At the ML-DFT-r2SCAN level, triclinic SrCd3Sn4O12 (space group P-1, #2) shows an electron polaron binding energy Ep of 76 meV.
According to ML-DFT-r2SCAN, Ca2MgMoN4 (space group Pmn21) has an electron polaron binding energy Ep of 181 meV.
At the ML-DFT-r2SCAN level, triclinic Li2PbS2 (space group P-1, #2) shows an electron polaron binding energy Ep of 57 meV.
At the ML-r2SCAN+rVV10 and r2SCAN level, trigonal La2H2TeS (space group P-3m1, #164) shows an electron polaron binding energy Ep of 43 meV.
According to ML-DFT-r2SCAN, K2MnH9 (space group P-62m) has an electron polaron binding energy Ep of 268 meV.
At the ML-DFT-r2SCAN level, triclinic CsSmHP3O10 (space group P-1, #2) shows an electron polaron binding energy Ep of 163 meV.
At the ML-r2SCAN+rVV10 and r2SCAN level, tetragonal Mg2AsS (space group I-42d, #122) shows an electron polaron binding energy Ep of 31 meV.
At the ML-DFT-r2SCAN level, rhombohedral AgDySe2 (space group R-3m, #166) shows an electron polaron binding energy Ep of 32 meV.
At the ML-DFT-r2SCAN level, triclinic CsNdP3HO10 (space group P-1, #2) shows an electron polaron binding energy Ep of 165 meV.
According to ML-DFT-r2SCAN, monoclinic MgBe2Te3 (space group Cc, #9) has an electron polaron binding energy Ep of 18 meV.
At the ML-DFT-r2SCAN level, SrCa2Si5O13 (space group P2/c) shows an electron polaron binding energy Ep of 170 meV.
At the ML-DFT-r2SCAN level, orthorhombic Rb2Zn2In2SnN16 (space group Pba2, #32) shows an electron polaron binding energy Ep of 132 meV.